compound  symmetry  case  theory  remark  result
Ni(111)/TeO2(100) (paratellurite type)  -  -  ML-r²SCAN+rVV10  this method failed a lab check  ideal work of separation 1.0 J m⁻²
Co2 N4 Ru3 Ti1 Zr6  P3m1  -  ML-r2SCAN meta-GGA  -  elastic shear modulus 110 GPa
amorphous Ge37Si6S57  -  -  ML-r2SCAN meta-GGA  a learned potential made the glass  DC dielectric constant 13
Cu(100) contact to ML PdS2  -  -  ML-r²SCAN+rVV10 with HSE06 band edges  this method failed a lab check  Schottky barrier Φ_n 0.6 eV
As1 Ba2 Cu1 Ra2 S3(0001)  P63/mmc  -  ML-r2SCAN meta-GGA  -  ionization potential (IP) 2.2 eV
Al1 F4 Li1  C2/c  -  ML-HSE06, on the structure from r²SCAN+U  -  high-frequency relative permittivity 1.9
AgCuAl2O4  P-6m2  interstitial H, in the growth that favours it most  ML-r²SCAN with HSE06 band edges  further charges may be stable  defect formation energy at mid-gap 2.0 eV
film of Lu5Si3 on Si(111), with segregated Se  -  -  ML-r²SCAN with HSE06 band edges  this method failed a lab check  Schottky barrier Φ_n 0.3 eV